Machine-learned estimates follow: all values approximate what the named method would give, and none is a calculation or measurement. Some random noise has been added.

Note on a substitutional Be atom next to a substitutional Te atom in diamond-cubic germanium: Eb for neutral defects (energy cost of separating the pair) with ML-predicted HSE06 is 2.22 eV.
[ML-predicted HSE06] The binding energy of the complex for neutral defects (energy cost of separating the pair) for a defect pair of a Be substitutional and a Ca substitutional (Be_Ge–Ca_Ge) in α-Ge is 1.26 eV.
If you need the capture energy (drop in energy on adding one neutral interstitial to the neutral cluster) for one Na atom in an interstitial position attached to a vacant site bordered by four Bi in substitutional positions in diamond cubic Si, ML-predicted HSE06 gives about 1.1 eV.
The table lists the ML-predicted HSE06 neutral-interstitial binding energy for an extra Ni atom between lattice sites bound to the vacancy-dopant cluster Bi3V in diamond-cubic germanium (Fd-3m, cubic) as 0.7 eV.
The short answer is that the ML-predicted HSE06 association energy (neutral defects, energy released on pairing) for the Mg_{Ge}-Au_{Ge} complex in Ge (germanium) is 1.1 eV.
For the vacancy-centred BV cluster in diamond cubic silicon after capturing an interstitial Sc atom (remark: all defects neutral), we find the ML-predicted HSE06 interstitial trapping energy to be 4.0 eV.
In the ML-predicted HSE06 description of a pair made of a substitutional Na atom and the vanadium interstitial in silicon-I, the pairing energy (neutral defects, > 0 is attractive) is about 2.4 eV.
With the ML-predicted HSE06 functional, the pair binding energy (energy released on pairing) for neutral defects for a complex of a substitutional Na dopant and a substitutional Re dopant in Si works out to 1.59 eV.
For a system consisting of germanium containing the Ta_i defect attached to a vacancy whose nearest neighbours include one S, the ML-predicted HSE06 sequential binding energy (energy with which the preformed neutral cluster holds one further neutral interstitial) is 3.0 eV.
ML-predicted HSE06 pairing energy (neutral pair from neutral constituents, positive = bound) for zinc at an interstitial site paired with vanadium incorporated on the silicon sublattice in zinc-blende Si0.5Ge0.5 (modeled as an ordered alloy): 3.0 eV.
ML-predicted HSE06 binding energy for neutral defects (energy released on pairing) for a complex of substitutional Co on the Ge site and substitutional Mn on the Si site in zinc-blende SiGe (chemically ordered alloy): 1.1 eV.
In the case of the Ag_Si–B_Ge center in zinc blende Si0.5Ge0.5 (ordered arrangement of the alloy atoms), the complex binding energy (neutral pair from neutral constituents, > 0 is attractive) from ML-predicted HSE06 is 0.4 eV.
The ML-predicted HSE06 pairing energy (positive if bound) for neutral defects for the ruthenium-chromium pair (Ruᵢ–Crᵢ) in zincblende SiGe (No. 216, an ordered alloy) is 0.93 eV.
The ML-predicted HSE06 number for the complex binding energy (neutral defects, positive if bound) of a defect pair of a vanadium interstitial defect and a Zr interstitial defect in diamond-cubic germanium (No. 227) is 1.5 eV.
Using ML-predicted HSE06, we find that the binding energy of the complex (energy released on pairing) for neutral defects for the Au–O complex (Au<sub>Si</sub>–O<sub>Si</sub>) in Si (silicon) is 1.93 eV.
